# Approximate values from a learned model for materials that may not exist

- ZrMoGe (space group Pnma): ML-r2SCAN reflectivity at 650 nm 53.1 %
- La3AsTe2 (space group P-3m1): ML-r2SCAN+rVV10 reflectivity at 650 nm 15.6 %
- monoclinic La5Sc4 (space group C2/m, #12): ML-r2SCAN reflectivity at 650 nm 66.2 %
- triclinic Ni7PdGe8 (space group P-1, #2): ML-r2SCAN reflectivity at 650 nm 55.5 %
- Zr2MgPdCu2Ga2 (space group P-4m2): ML-r2SCAN reflectivity at 650 nm 49.5 %
- tetragonal ScNi2 (space group I4/mmm, #139): ML-r2SCAN reflectivity at 650 nm 56.5 %
- orthorhombic Y2RhP (space group Cmcm, #63): ML-r2SCAN reflectivity at 650 nm 46.5 %
- Pb3SnO (space group Pm-3m): ML-r2SCAN reflectivity at 650 nm 64.0 %
- rhombohedral Er4ZrPt15 (space group R-3m, #166): ML-r2SCAN reflectivity at 650 nm 52.4 %
- SrGa3As (space group I4mm): ML-r2SCAN reflectivity at 650 nm 55.7 %
- orthorhombic ScTaRu (space group Imma, #74): ML-r2SCAN reflectivity at 650 nm 58.7 %
- tetragonal Sr2CaTi (space group P4mm, #99): ML-r2SCAN reflectivity at 650 nm 62.8 %